{"compound": "BaO₂", "space_group": "C2/c", "method": "ML-r²SCAN", "refractive index n": 1.8}
{"compound": "Ca₄CrPV₂O₁₂", "space_group": "P1̄", "method": "ML-HSE06, on the structure from r²SCAN+U, of the electrons alone, at long wavelengths", "refractive index n": 2.2}
{"compound": "Cd4AsPO", "space_group": "I4mm", "method": "ML-r²SCAN", "refractive index n": 3.4}
{"compound": "Mg2Sc2CdSn2O8", "space_group": "Cc", "method": "ML-r²SCAN", "refractive index n": 2.3}
{"compound": "Sr₆Hf₃Ge₂O₁₄", "space_group": "I4̄", "method": "ML-r²SCAN", "refractive index n": 2.1}
{"compound": "KTc2O3N2H3", "space_group": "P21/m", "method": "ML-HSE06", "refractive index n": 2.1}
{"compound": "Ca₄Ga₃Si₈Bi₃O₂₆", "space_group": "Pmma", "method": "ML-HSE06", "refractive index n": 1.8}
{"compound": "BaSeO₃", "space_group": "R3̄m", "method": "ML-r²SCAN+U and HSE06", "refractive index n": 1.8}
{"compound": "ZnTi₃O₇", "space_group": "R3̄", "method": "ML-HSE06", "refractive index n": 2.2}
{"compound": "ErOF", "space_group": "P4/nmm", "method": "ML-r²SCAN", "refractive index n": 1.8}
{"compound": "NbVGa₂F₈", "space_group": "P4₂/m", "method": "ML-HSE06", "refractive index n": 1.8}
{"compound": "SAs₂O₇", "space_group": "P2₁/c", "method": "ML-r²SCAN, of the electrons alone, at long wavelengths", "refractive index n": 1.7}
{"compound": "CaBi₂O(PO₄)₂", "space_group": "Pnma", "method": "ML-HSE06", "refractive index n": 1.9}
{"compound": "Ba6Ir3O14", "space_group": "P3", "method": "ML-HSE06", "refractive index n": 2.2}
{"compound": "PbCoTaO₆", "space_group": "C2", "method": "ML-HSE06", "refractive index n": 2.4}
{"compound": "Mn3Be4Zn8O15", "space_group": "R3m", "method": "ML-HSE06", "refractive index n": 1.9}